Output of a DFT surrogate for known or invented materials (not simulated directly).

compound; space group; theory; remark; highest zone-center phonon [cm⁻¹]
titanium indium mercury telluride (Ti6In15Hg12Te11); No. 25; ML-r2SCAN+rVV10; without LO-TO splitting; 228
BaLaAgTe2S; No. 63; ML-r2SCAN+rVV10; without LO-TO splitting; 234
YSnF7; P21; ML-r2SCAN0; without LO-TO splitting; 662
C8H20Cu3Br2O14P4; P-1; ML-r2SCAN+rVV10; without LO-TO splitting; 3533
RbIrO4; C2/c; ML-r2SCAN; without LO-TO splitting; 862
Lu2B2GaAl3O12; No. 2; ML-HSE06; without LO-TO splitting; 1109
ErTl3 intermetallic; No. 191; ML-r2SCAN; without LO-TO splitting; 118
LiUO3; R3c; ML-r2SCAN+U; without LO-TO splitting; 745
barium radium bismuth oxide (BaRaBi4O8); No. 62; ML-r2SCAN; without LO-TO splitting; 643
SrGeP2; No. 122; ML-r2SCAN; without LO-TO splitting; 381
rubidium lithium iron oxide (Rb2LiFeO3); No. 67; ML-r2SCAN+U; without LO-TO splitting; 708
CrGeRuO6; No. 102; ML-r2SCAN+U; without LO-TO splitting; 790
strontium hafnium molybdenum oxide (Sr2HfMoO6); No. 14; ML-r2SCAN+U; without LO-TO splitting; 812
actinium manganese aluminum sulfide (Ac3MnAlS7); No. 173; ML-r2SCAN; without LO-TO splitting; 461
Cs7K3ScRh3F22; No. 225; ML-r2SCAN+U; without LO-TO splitting; 584
Ca2C2N3H3F5; C2/c; ML-r2SCAN+U; without LO-TO splitting; 3545